| formula | symmetry | case | theory | result |
|---|---|---|---|---|
| Pd16BBi7 | P1 | (01-1) surface | ML-RPBE | N adsorption energy (RPBE) 1.04 eV |
| Bi2Fe4O9 | Pbam | (231) surface | an ML model of the study of adsorption in HSE06 (starting from r²SCAN's structures) | hydrogen adsorption energy calculated with the HSE06 hybrid functional -0.87 eV |